Machine-learning estimates, not calculations

crystal; space group; case; functional; result
rutile SnO2; -; Ti on Sn's site next to a vacancy of Sn; ML-HSE06; binding energy with pair and constituents neutral 1.02 eV
Si-I; -; Ga_Si-N_i complex; estimated HSE06; binding energy (Fermi level at the valence band's top) 0.93 eV
β-Si3N4; -; Sr_Si-Fe_i pair; surrogate HSE06; binding energy of the +2 complex 1.88 eV
anatase TiO2; I41/amd; Sn on Ti's site next to Sn on Ti's site; ML-estimated HSE06; complex binding energy, Sn_Ti(0) + Sn_Ti(0) → Sn_Ti–Sn_Ti(0) -0.05 eV
wurtzite ZnO; -; Ag on Zn's site next to interstitial Be; estimated HSE06; binding energy (attraction positive) for Ag_Zn(0) + Be_i(+2) → Ag_Zn–Be_i(+2) 0.6 eV
θ-Al2O3; -; complex of interstitial K and Ga substituting for Al at nearest-neighbour separation; ML-estimated HSE06; binding energy (positive if they attract) (Fermi level at mid-gap) 0.06 eV
monoclinic ZrO2; -; substitutional Cl on the O site and the In_Zr substitutional defect on neighbouring sites; ML-estimated HSE06; binding energy in the neutral charge state 5.14 eV
zinc-blende InP; -; Se_P substitution beside F substituting for P; ML-estimated HSE06; complex binding energy with E_F at the valence band's top -0.42 eV
zinc-blende GaAs; -; Zr_Ga-H_i pair; estimated HSE06; binding energy (positive if they attract) (between neutral defects) 1.74 eV
bixbyite In2O3; -; one O atom in an interstitial position directly beside a single Y atom replacing In; surrogate HSE06; binding energy (positive if they attract) (Y_In(0) + O_i(+1) → Y_In–O_i(+1)) 0.42 eV
monoclinic HfO2; P21/c; Ba on Hf's site next to interstitial N; surrogate HSE06; energy released by the reaction Ba_Hf(-1) + N_i(+2) → Ba_Hf–N_i(+1) 1.99 eV
fluorite CaF2; -; Mg substituting for Ca directly beside Na occupying one Ca site; ML-predicted HSE06; fixed-charge binding energy (q = +1) 0.5 eV
cubic Sc2O3; -; F_O-N_i pair; ML-predicted HSE06; pair binding energy (F_O(+1) + N_i(+1) → F_O–N_i(+2)) -0.09 eV
hexagonal La2O3; P-3m1; one Mo atom in place of a host La atom with Cu at an interstitial site as its nearest neighbour; ML-predicted HSE06; binding energy (positive if they attract) (between neutral defects) 1.36 eV
zircon, ZrSiO4; -; one B atom in place of a host Zr atom directly beside an extra O atom between lattice sites; ML-HSE06; binding energy (Fermi level at the valence band's top) 1.62 eV
zinc-blende GaSb; F-43m; first-neighbour pair formed by Br on the Sb sublattice and one Sr atom in place of a host Ga atom; surrogate HSE06; complex binding energy, Br_Sb(+2) + Sr_Ga(-1) → Br_Sb–Sr_Ga(+1) 1.12 eV
4H-SiC; -; one Ag atom in place of a host C atom immediately neighbouring substitutional Al on the Si site; surrogate HSE06; binding energy (positive if they attract) (Ag_C(-1) + Al_Si(-1) → Ag_C–Al_Si(-2)) -0.01 eV
rutile GeO2; -; nearest-neighbor pair of a F_O substitution and a Ba_Ge substitution; ML-estimated HSE06; fixed-charge binding energy (q = -1) 1.65 eV
2H-WS2; P63/mmc; strontium in place of one tungsten atom beside substitutional magnesium on the tungsten sublattice; estimated HSE06; energy gain upon Mg_W(0) + Sr_W(0) → Mg_W–Sr_W(0) 1.98 eV
wurtzite AlN; -; Ca occupying one Al site adjacent to the N_i defect; estimated HSE06; complex binding energy for total charge -2 -0.19 eV
beta-Ga2O3; -; Na-on-Ga substitution with Ge substituting for Ga as its nearest neighbour; ML-estimated HSE06; binding energy, neutral complex from neutral partners 3.69 eV
alpha-quartz SiO2; P3221; Ca-on-Si substitution adjacent to Mg at a site normally held by Si; ML-HSE06; binding energy (positive if they attract) (Ca_Si(0) + Mg_Si(-1) → Ca_Si–Mg_Si(-1)) 3.08 eV
wurtzite BeO; P63mc; nearest-neighbour pair of substitutional Ge on the Be site and a vacancy on the Be sublattice; estimated HSE06; energy gain upon Ge_Be(+2) + v_Be(0) → Ge_Be–v_Be(+2) 0.51 eV
zinc-blende ZnSe; F-43m; Cl_Se-Lu_Zn pair; ML-HSE06; binding energy (positive if they attract) (between neutral defects) 0.13 eV
crystalline InGaZnO4, with Ga and Zn ordered in rows; -; Be_Zn-In_Zn pair; ML-predicted HSE06; binding energy (positive if they attract) (Be_Zn(0) + In_Zn(+1) → Be_Zn–In_Zn(+1)) 0.13 eV
tetragonal SrTiO3; I4/mcm; C on Sr's site next to interstitial K; ML-predicted HSE06; binding energy (positive if they attract) (Fermi level at mid-gap) 0.57 eV
c-BN; -; complex of the Re_B substitutional defect and the B monovacancy at nearest-neighbour separation; ML-HSE06; Fermi-level-dependent binding energy at mid-gap 4.07 eV
zinc-blende SiGe; -; Ni_Ge-H_i complex, an ordered alloy; ML-estimated HSE06; binding energy of the -1 complex 1.17 eV
ZnTe; F-43m; one Ca atom in place of a host Zn atom and Y substituting for Zn side by side; ML-predicted HSE06; complex binding energy, Ca_Zn(0) + Y_Zn(-1) → Ca_Zn–Y_Zn(-1) 0.03 eV
C; Fd-3m; interstitial Cu atom and Cl at an interstitial site side by side; surrogate HSE06; pair binding energy at total charge 0 2.4 eV
α-GaN; -; S_N substitutional defect in the first coordination shell of the Mo-on-Ga substitution; ML-HSE06; binding energy when E_F lies at mid-gap -0.34 eV
orthorhombic Si2N2O; -; one Fe atom in place of a host Si atom in the first coordination shell of Ti occupying one Si site; estimated HSE06; Fermi-level-dependent binding energy at the valence band's top 0.26 eV